Properties predicted by machine learning for known or invented materials

1. Cs4Ce3ScTe8 (C2/c): ML-r2SCAN+rVV10 effective mass of electrons 9.9 m_0
2. triclinic C₁₀H₁₁SO₂ (P1̄, #2): ML-r2SCAN+rVV10 effective mass of electrons 5.4 m_0
3. monoclinic C₈H₈CoN₄O₂S₂ (P2₁/c, #14): ML-r2SCAN+rVV10 effective mass of electrons 11.3 m_0
4. orthorhombic gallium trichloride (Cmce, #64): ML-r²SCAN effective mass of electrons 0.67 m_0
5. Se5H5AgO4 (P21): ML-r2SCAN+rVV10 effective mass of electrons 1.91 m_0
6. monoclinic BaSi₂S₅ (P2₁/c, #14): ML-r2SCAN+rVV10 effective mass of electrons 1.32 m_0
7. monoclinic aluminum niobate (Cm, #8): ML-r²SCAN effective mass of electrons 1.78 m_0
8. tetragonal CaYS₂F (P4/mmm, #123): ML-r²SCAN effective mass of electrons 0.39 m_0